Surrogate-model predictions

surrogate r²SCAN+rVV10 predicts that Gd2BiO2(001) (I4/mmm) on a LaRh2(100) (Fd-3m) substrate has a W_sep of 2.83 J/m2.
surrogate r²SCAN+rVV10 gives WN(10-10) (P-6m2) on a TaSb2(10-1) (C2/m) substrate a W_sep of 0.63 J/m2.
surrogate r²SCAN+rVV10 predicts that Ca(111)/Al2O3(11−20) (corundum type) (remark: this method failed a lab check: a work of adhesion's change between two substrates) has a W_sep of 1.44 J/m2.
surrogate r²SCAN+rVV10 predicts that C2/m TaSb2(001) on I4/mmm BaO2(110) (remark: this method failed a lab check: work of separation) has a W_sep of 3.75 J/m2.
surrogate r²SCAN+rVV10 gives ZnO(0001)A (P63mc) on a CsICl2(01-12) (R-3m) substrate a W_sep of 0.57 J/m2.
surrogate r²SCAN+rVV10 predicts that Ti2Se(110) (Pnnm) on a HfO2(101) (P42/nmc) substrate (remark: this method failed a lab check: work of separation) has a W_sep of 2.18 J/m2.
surrogate r²SCAN+rVV10 predicts that TmAu(100) (Pm-3m) on a LuPd(110) (Pm-3m) substrate has a W_sep of 2.76 J/m2.
surrogate r²SCAN+rVV10 gives Ti2AlN(0001) (P63/mmc) on a PaIr3(110) (Pm-3m) substrate a W_sep of 5.75 J/m2.
surrogate r²SCAN+rVV10 predicts that Hf3AlN(001) (Cmcm) on a Cu(100) (Fm-3m) substrate has a W_sep of 3.31 J/m2.
surrogate r²SCAN+rVV10 predicts that TbAs(100) (Fm-3m) on an YPd3(111) (Pm-3m) substrate has a W_sep of 2.07 J/m2.
surrogate r²SCAN+rVV10 gives MgPd(110) (Pm-3m) on a LaH2(110) (Fm-3m) substrate a W_sep of 1.37 J/m2.
surrogate r²SCAN+rVV10 gives Fe(110)/MnP-structured PtSi(111) (remark: this method has passed no lab check, and failed one on pairs that react) a W_sep of 3.5 J/m2.
surrogate r²SCAN+rVV10 predicts that ThOTe(001) (P4/nmm) on a SrCaGe(001) (Pnma) substrate has a W_sep of 0.64 J/m2.
surrogate r²SCAN+rVV10 gives P42/mnm IrO2(110) on F-43m ThNiSn(100) (remark: this method failed a lab check: work of separation) a W_sep of 3.61 J/m2.
surrogate r²SCAN+rVV10 predicts that IrO2(101) (P42/mnm) on a ThIr5(0001) (P6/mmm) substrate has a W_sep of 4.13 J/m2.
surrogate r²SCAN+rVV10 gives VB(010) (Cmcm) on a PdSb2(100) (Pa-3) substrate a W_sep of 2.99 J/m2.
surrogate r²SCAN+rVV10 gives TiRe(110) (Pm-3m) on an Ir2Si(100) (Pnma) substrate a W_sep of 5.39 J/m2.
surrogate r²SCAN+rVV10 predicts that LuPd(100) (Pm-3m) on a ZnF2(101) (P42/mnm) substrate (remark: this method failed a lab check: work of separation) has a W_sep of 2.84 J/m2.
surrogate r²SCAN+rVV10 gives P63/mcm Zr5Ge3(10-10) on P63/mcm Sc5Ge3(10-10) a W_sep of 3.17 J/m2.
surrogate r²SCAN+rVV10 gives Pt3Si(11-1) (C2/m) on a MoO2(101) (P42/mnm) substrate a W_sep of 2.68 J/m2.
surrogate r²SCAN+rVV10 gives Ta(110)/monazite-structured LaPO4(001) (remark: this method failed a lab check: a work of adhesion's change between two substrates) a W_sep of 1.21 J/m2.
surrogate r²SCAN+rVV10 predicts that Im-3m Mo(100) on P6/mmm MgB2(0001) has a W_sep of 5.77 J/m2.
surrogate r²SCAN+rVV10 gives LaCuO3(01-12) (R-3c) on an Au(100) (Fm-3m) substrate a W_sep of 1.61 J/m2.
surrogate r²SCAN+rVV10 gives P21/m ZrSe3(001) on F-43m GaSb(110) a W_sep of 0.24 J/m2.
surrogate r²SCAN+rVV10 predicts that FeCo(110) (Pm-3m) on an AuZn(110) (Pm-3m) substrate has a W_sep of 3.39 J/m2.
surrogate r²SCAN+rVV10 gives NiAl(110)/Mo-terminated A15-structured Mo3Si(001) (remark: this method has passed no lab check, and failed one on pairs that react) a W_sep of 3.28 J/m2.
surrogate r²SCAN+rVV10 gives Ta(110) (Im-3m) on a V6Si5(110) (Ibam) substrate a W_sep of 4.55 J/m2.
surrogate r²SCAN+rVV10 predicts that Zr3Ge(100) (P42/n) on an Ir(100) (Fm-3m) substrate has a W_sep of 5.59 J/m2.
surrogate r²SCAN+rVV10 gives CaAg(001) (Cmcm) on a BeAl2O4(100) (Pnma) substrate (remark: this method failed a lab check: work of separation) a W_sep of 2.51 J/m2.
surrogate r²SCAN+rVV10 gives V3Sn(110) (Pm-3n) on a Ti2O(10-10) (P-3m1) substrate a W_sep of 5.06 J/m2.
surrogate r²SCAN+rVV10 gives WSi2(001) (I4/mmm) on an In2Ge2O7(010) (C2/m) substrate (remark: this method failed a lab check: work of separation) a W_sep of 2.56 J/m2.
surrogate r²SCAN+rVV10 predicts that Cu(110) (Fm-3m) on a CaGa4O7(110) (C2/c) substrate (remark: this method failed a lab check: work of separation) has a W_sep of 1.61 J/m2.